Machine-learning estimates, not calculations

rhombohedral copper aluminum oxide (01$\bar{1}$2) deposited on B1 magnesium oxide (100) / ML-estimated r2SCAN+rVV10 / work of separation 1.7 J/m²
Fm-3m LaSe(100) on P63mc BeO(10-10) / ML-estimated r2SCAN+rVV10 (remark: this method failed a lab check: work of separation) / work of separation 1.2 J/m²
P42/mnm IrO2(101) on P63/mmc LiO(0001) / ML-estimated r2SCAN+rVV10 (remark: this method failed a lab check: work of separation) / work of separation 0.8 J/m²
monoclinic niobium diarsenide (001) deposited on high-temperature barium germanate (001) / ML-estimated r2SCAN+rVV10 (remark: this method failed a lab check: work of separation) / work of separation 1.3 J/m²
cubic iridium(100) deposited on hexagonal vanadium phosphide (10$\bar{1}$0) / ML-estimated r2SCAN+rVV10 / work of separation 4.8 J/m²
film of lanthanum(001) on molybdenum diboride (10$\bar{1}$4) / ML-estimated r2SCAN+rVV10 (remark: this method has passed no lab check, and failed one on pairs that react) / work of separation 2.8 J/m²
cubic mercuric fluoride (110) deposited on fluorite-type radium fluoride (111) / ML-estimated r2SCAN+rVV10 / work of separation 2.2 J/m²
Pm-3m ZrIr3(100) on P43212 ZnP2(001) / ML-estimated r2SCAN+rVV10 (remark: this method failed a lab check: work of separation) / work of separation 3.3 J/m²
hcp erbium(0001) deposited on tetragonal tantalum dioxide (110) / ML-estimated r2SCAN+rVV10 / work of separation 3.3 J/m²
hexagonal yttrium diboride (11$\bar{2}$0) deposited on tetragonal ditantalum boride (101) / ML-estimated r2SCAN+rVV10 / work of separation 4.1 J/m²
hexagonal manganese arsenide (10$\bar{1}$1) deposited on orthorhombic BaPdS$_{2}$(110) / ML-estimated r2SCAN+rVV10 (remark: this method failed a lab check: work of separation) / work of separation 1 J/m²
trigonal discandium carbide (0001) deposited on titanium dioxide (110) (P4$_{2}$/mnm) / ML-estimated r2SCAN+rVV10 (remark: this method failed a lab check: work of separation) / work of separation 3.5 J/m²
face-centered cubic gold(110) deposited on cubic LaNi$_{2}$(110) / ML-estimated r2SCAN+rVV10 / work of separation 3.3 J/m²
hexagonal magnesium(0001) deposited on tetragonal strontium molybdate (001) / ML-estimated r2SCAN+rVV10 (remark: this method failed a lab check: work of separation) / work of separation 0.6 J/m²
cubic LuRh$_{2}$(110) deposited on tetragonal pentatantalum trisilicide (110) / ML-estimated r2SCAN+rVV10 / work of separation 5.3 J/m²
trigonal discandium carbide (0001) deposited on tetragonal SrAu$_{2}$O$_{4}$(112) / ML-estimated r2SCAN+rVV10 (remark: this method failed a lab check: work of separation) / work of separation 6.4 J/m²